To the reader: each result here is what a machine-learned model estimates the named functional would give, not a calculation or measurement. Some random noise has been added.

In the case of an interface between Rh2Ge and SiGe(001) containing the N-on-Si substitution (remark: an idealized interface), the best-site segregation energy from estimated r2SCAN is -2.18 eV.
In the case of a defect pair in SnO2 with substitutional Zr on the Sn site next to the V_O defect, the binding energy (drop in energy from two distant neutral defects to one neutral pair) from estimated HSE06 is 0.3 eV.
Next is a single C atom replacing Si at the Si(111) face beneath a layer of Rh (remark: an idealized interface), where estimated r2SCAN puts the dopant segregation energy (best interface site relative to the semiconductor interior, negative if the interface is preferred) at -0.46 eV.
For a system consisting of one Cu atom in an interstitial position where LaSi meets Ge(001) (remark: an idealized interface), the estimated r2SCAN energy of segregation (dopant at the optimal interface site minus dopant in the semiconductor) is about -1.6 eV.
